Machine-learning estimates, not calculations

[ML-hybrid DFT (HSE06)] 4H-SiC (P63mc), complex of F at an interstitial site and an O-on-Si substitution: binding energy ((O_{Si}–F_{i}) (q = +1) formed from O_{Si} (q = +2) + F_{i} (q = -1), positive means attraction) = 3.65 eV
[ML-estimated hybrid DFT (HSE06)] bixbyite In2O3 (Ia-3), Ge on In's site next to interstitial N: binding energy ((Ge_{In}–N_{i}) (q = +1) formed from Ge_{In} (q = +1) + N_{i} (q = 0), positive means attraction) = 0.51 eV
[ML-estimated hybrid DFT (HSE06)] monoclinic ZrO2, complex of a Sc-on-Zr substitution and a Ba-on-Zr substitution: binding energy (neutral defects, positive means attraction) = 1.03 eV
[ML-predicted hybrid DFT (HSE06)] diamond cubic Si (Fd-3m), interstitial H next to interstitial vanadium (V, which isn't a vacancy): binding energy (neutral defects, positive means attraction) = 2.19 eV
[ML-hybrid DFT (HSE06)] polar orthorhombic HfO2 (Pca21), complex of a S-on-O substitution and a C-on-O substitution: binding energy ((C_{O}–S_{O}) (q = +2) formed from C_{O} (q = +2) + S_{O} (q = 0), positive means attraction) = 1.72 eV
[ML-hybrid DFT (HSE06)] rutile GeO2 (P42/mnm), vacancy of O next to interstitial Li: binding energy (Fermi level at the conduction band minimum, positive means attraction) = 0.69 eV
[surrogate hybrid DFT (HSE06)] α-quartz SiO2 (P3221), complex of a Ga-on-Si substitution and a Fe-on-Si substitution: binding energy ((Fe_{Si}–Ga_{Si}) (q = 0) formed from Fe_{Si} (q = 0) + Ga_{Si} (q = 0), positive means attraction) = 1.02 eV
[ML-predicted hybrid DFT (HSE06)] beta-Ga2O3 (C2/m), complex of Li at an interstitial site and a Ga vacancy defect: binding energy (neutral defects, positive means attraction) = 4.49 eV
[surrogate hybrid DFT (HSE06)] rhombohedral LaAlO3 (R-3c), complex of a Sn-on-La substitution and an As-on-O substitution: binding energy (Fermi level in the middle of the gap, positive means attraction) = 1.31 eV
[ML-hybrid DFT (HSE06)] wurtzite GaN (P63mc), Hf on Ga's site next to interstitial F: binding energy (Fermi level at the valence band maximum, positive means attraction) = 0.01 eV
[ML-predicted hybrid DFT (HSE06)] theta-Al2O3, complex of Cr at an interstitial site and a Mo-on-Al substitution: binding energy ((Mo_{Al}–Cr_{i}) (q = -1) formed from Mo_{Al} (q = -1) + Cr_{i} (q = 0), positive means attraction) = 1.54 eV
[ML-estimated hybrid DFT (HSE06)] HfZrO4 (Pc), Ti on Zr's site next to W on Hf's site, an ordered alloy: binding energy ((Ti_{Zr}–W_{Hf}) (q = +3) formed from Ti_{Zr} (q = +1) + W_{Hf} (q = +2), positive means attraction) = 0.07 eV
[ML-estimated hybrid DFT (HSE06)] 2H-MoS2 (P63/mmc), complex of a W-on-Mo substitution and a Ge-on-Mo substitution: binding energy (Fermi level at the valence band maximum, positive means attraction) = -0.19 eV
[ML-predicted hybrid DFT (HSE06)] zinc-blende GaP (F-43m), Hf on Ga's site next to Y on Ga's site: binding energy ((Hf_{Ga}–Y_{Ga}) (q = +1) formed from Hf_{Ga} (q = +1) + Y_{Ga} (q = 0), positive means attraction) = 0.04 eV
[ML-hybrid DFT (HSE06)] cubic Sc2O3 (Ia-3), B on Sc's site next to Mg on Sc's site: binding energy (neutral defects, positive means attraction) = 0.63 eV
[ML-hybrid DFT (HSE06)] diamond-cubic Ge (Fd-3m), complex of a single vacancy and Bi on a lattice site: binding energy ((Bi_{Ge}–v_{Ge}) (q = 0) formed from Bi_{Ge} (q = +1) + v_{Ge} (q = -1), positive means attraction) = 1.33 eV